Estimates from a network trained on simulations for real and hypothetical materials.

ML-r²SCAN+rVV10 run on PdTe2F [Cm, #8] finished: R at λ = 650 nm = 50.4 %
ML-r²SCAN run on LaTmAlInCu2 [Pm] finished: R at λ = 650 nm = 55.2 %
ML-r²SCAN run on Ga4Pd3Mg2 [C2/m, #12] finished: R at λ = 650 nm = 65.2 %
ML-r²SCAN run on Pb9Sn3Y3Ca [P4/mmm, #123] finished: R at λ = 650 nm = 74.3 %
ML-r²SCAN run on RhTa2Zr2 [I4/mmm, #139] finished: R at λ = 650 nm = 60.5 %
ML-r²SCAN run on Sr3Cu8Sb4Pd21 [P42/m, #84] finished: R at λ = 650 nm = 58.6 %
ML-r²SCAN run on Pt8Ga2Sc4Ca [P4/mmm, #123] finished: R at λ = 650 nm = 63.0 %
ML-r²SCAN run on Pd2IrRh5 [I4/mmm, #139] finished: R at λ = 650 nm = 81.7 %
ML-r²SCAN run on RuInBi2 [P4/mmm, #123] finished: R at λ = 650 nm = 61.6 %
ML-r²SCAN run on Ni2Pd5Ta [Pbam, #55] finished: R at λ = 650 nm = 63.2 %
ML-r²SCAN+rVV10 run on Y2Ir3CuGe4 [P-4m2] finished: R at λ = 650 nm = 60.2 %
ML-r²SCAN run on Th15Ti5Si9B3 [C2] finished: R at λ = 650 nm = 56.7 %
ML-r²SCAN run on Sr2Zn4AlGe3 [P-4m2] finished: R at λ = 650 nm = 46.8 %
ML-r²SCAN run on Ba5GeIrPd2W2 [P-6m2] finished: R at λ = 650 nm = 42.7 %
ML-r²SCAN run on Sn2NbTi [P2/m, #10] finished: R at λ = 650 nm = 51.1 %
ML-r²SCAN run on Sc4C2BiS [P-6m2, #187] finished: R at λ = 650 nm = 41.4 %
ML-r²SCAN run on Sc2Rb4SbAs2Se2 [P-4m2, #115] finished: R at λ = 650 nm = 18.2 %
ML-r²SCAN run on Al4ZnCo5 [P4/mmm, #123] finished: R at λ = 650 nm = 53.6 %
ML-r²SCAN run on Ta2Ga5PPt9 [C2/m, #12] finished: R at λ = 650 nm = 55.4 %
ML-r²SCAN run on IrSrGe3 [Cmcm, #63] finished: R at λ = 650 nm = 58.5 %
ML-r²SCAN run on Zn7ScSr2 [P-4m2, #115] finished: R at λ = 650 nm = 67.3 %
ML-r²SCAN+rVV10 run on In3Ca12O4 [Im-3, #204] finished: R at λ = 650 nm = 38.4 %
ML-r²SCAN run on Pd9Co12Mg25Y2Sr3 [R3m, #160] finished: R at λ = 650 nm = 62.3 %
ML-r²SCAN run on WPt2Ir6Mg15 [C2/c, #15] finished: R at λ = 650 nm = 56.6 %